Estimates for ideal, clean interfaces

P4/mmm MnPt(001) on P-4m2 AlInAs2(112) [zincblende (110)] was studied in ML-estimated r²SCAN+rVV10 (remark: this method failed a lab check: work of separation), where its W_sep equals 2.2 J/m2. Pm-3m TmTl(110) on Im-3m Na(100) was studied in ML-estimated r²SCAN+rVV10, where its W_sep equals 0.8 J/m2. Within ML-estimated r²SCAN+rVV10, a cubic LuPd(110)/cubic Ge(100) stack (remark: this method failed a lab check: work of separation) is found to have a W_sep of 2.1 J/m2. a tetragonal Pd4S(001)/rhombohedral LaAlO3(01-12) stack was studied in ML-estimated r²SCAN+rVV10 (remark: this method failed a lab check: work of separation), where its W_sep equals 2 J/m2. Within ML-estimated r²SCAN+rVV10, an α-MoB(001)/δ-ZnCl2(010) stack (remark: this method failed a lab check: work of separation) is found to have a W_sep of 0.9 J/m2. P63/mmc Co(10-10) on Fm-3m Ir(100) was studied in ML-estimated r²SCAN+rVV10, where its W_sep equals 4.7 J/m2. Within ML-estimated r²SCAN+rVV10, an orthorhombic Mo2C(111)/rhombohedral LiPb(10-11) stack is found to have a W_sep of 2.4 J/m2. a hexagonal VB2(10-11)/PbFCl-type CaHBr(001) stack was studied in ML-estimated r²SCAN+rVV10 (remark: this method failed a lab check: work of separation), where its W_sep equals 0.3 J/m2. a NaTl-type LiGa(111)/hexagonal Pt2B(0001) stack was studied in ML-estimated r²SCAN+rVV10, where its W_sep equals 2.4 J/m2. Within ML-estimated r²SCAN+rVV10, a cubic PdCu3(100)/spinel ZnAl2S4(100) stack (remark: this method failed a lab check: work of separation) is found to have a W_sep of 1.5 J/m2. Within ML-estimated r²SCAN+rVV10, a hexagonal Ti5Si3(10-10)/β′-NbRu(101) stack is found to have a W_sep of 4.6 J/m2. Within ML-estimated r²SCAN+rVV10, P-3m1 SnS2(0001) on R-3m B6As(01-12) is found to have a W_sep of 1.4 J/m2. Within ML-estimated r²SCAN+rVV10, a rhombohedral Cs2O(0001)/hexagonal BN(0001) stack is found to have a W_sep of 0.3 J/m2. a cubic Cs2SnCl6(110)/orthorhombic Rh2O3(010) stack was studied in ML-estimated r²SCAN+rVV10, where its W_sep equals 0.6 J/m2. Within ML-estimated r²SCAN+rVV10, a hexagonal Ti3Se4(10-10)/body-centered tetragonal In(110) stack is found to have a W_sep of 1.1 J/m2. Within ML-estimated r²SCAN+rVV10, an orthorhombic BiTi8O7(010)/δ-ZnCl2(100) stack (remark: this method failed a lab check: work of separation) is found to have a W_sep of 0.9 J/m2.